Surrogate-model predictions (not first-principles results):

Ibam Ba2ZnSb2(110) on I4/mmm Ba2ZnN2(110) by ML-r²SCAN+rVV10 with HSE06 band edges → valence band offset (Ba2ZnSb2 relative to Ba2ZnN2) 1.04 eV
CuS2Y (P2_12_12_1), (110) surface, from the bulk band edges by ML-HSE → E_vac − E_VBM 5.99 eV
InGaAs (87.5% In)–Al0.9375Ga0.0625As0.625P0.375 heterointerface, (001) orientation, at the in-plane lattice constant of InP by ML-HSE06 + spin-orbit coupling (remark: this method failed a lab check) → valence band offset (In0.875Ga0.125As relative to Al0.9375Ga0.0625As0.625P0.375) 0.53 eV
As2Ba3La3P4 (P-62m), (10-10) surface, from the bulk band edges by ML-r²SCAN+rVV10 → E_vac − E_VBM 2.96 eV
AgScTe2 (P-42_1m) by ML-r²SCAN and r²SCAN+rVV10 → static dielectric constant ε0 23.8
Mn4InGe3 (R3) by ML-r²SCAN → E_f -0.03 eV atom⁻¹
Cr6Sb8O25 (P-1) by ML-r²SCAN+U, with HSE06's ε∞ → static dielectric constant ε0 15.8
indium (I4/mmm), dilute-limit As incorporation by ML-r²SCAN → impurity solution energy relative to its pure element 0.44 eV
CLuNi (P4/mmm), (110) surface by ML-r²SCAN → work function Φ 3.63 eV
AuCa4Pd3 (P4/mmm) by ML-HSE → predicted band gap Eg 0.00 eV
S3SeY4 (P6_3/mmc) by ML-r²SCAN → shear modulus 48.8 GPa
Cr in the Co matrix (T = 550 K) by ML-r²SCAN → intergranular segregation free energy -0.20 eV
Bi(0001) on N-ended MoN(11−20) (δ-MoN structure) by ML-r²SCAN+rVV10 (remark: this method failed a lab check) → work of separation (WoS) 0.42 J/m²
manganese pyrovanadate (C2/m), (001) surface by ML-r²SCAN+U → γ_surf 0.66 J/m²
Pnma NiSi(001) on Pa-3 RuS2(100) by ML-r²SCAN+rVV10 with HSE06 band edges (remark: this method failed a lab check) → n-type barrier height 0.20 eV
1T-TaS2–BiOCl monolayer interface by ML-r²SCAN+rVV10 → unrelaxed interfacial cleavage energy 0.23 J/m²
CdSiN2 (Pna21), N vacancy by ML-r²SCAN with HSE06 band edges (remark: further charges may be stable) → (0/+) charge transition level above the VBM 2.91 eV
R-3m PdCoO2(0001) on 4H SiC(10-10) by ML-r²SCAN+rVV10 with HSE06 band edges (remark: this method failed a lab check) → n-type barrier height 1.95 eV
amorphous Mg18.1Ge12.9Ta9.2O45.4N14.3 by ML-HSE (remark: a learned potential made the glass) → predicted energy gap including band tails 3.87 eV
tetragonal Ta2B (001)/vacancy-ordered double perovskite Cs2ZrCl6 (100) by ML-r²SCAN+rVV10 with HSE06 band edges (remark: this method failed a lab check) → n-type barrier height 0.96 eV
GeOTi3 (Cmcm), (130) surface by ML-r²SCAN → r²SCAN adsorption energy of F -2.59 eV
largely disordered La3Ni/a-Al2O3, interfacial oxygen 2 nm⁻² by ML-r²SCAN (remark: a learned potential made the glass; this method failed a lab check) → Φm,eff 3.16 eV
amorphous Se-Si-As (12 at.% Si and 5 at.% As, balance Se) by ML-r²SCAN+D3 (remark: a learned potential made the glass) → predicted Eg excluding tail states 1.78 eV
film of B1 LiF (100) on cubic MgS (100) by ML-r²SCAN+rVV10 with HSE06 band edges → valence band offset (LiF relative to MgS) -5.05 eV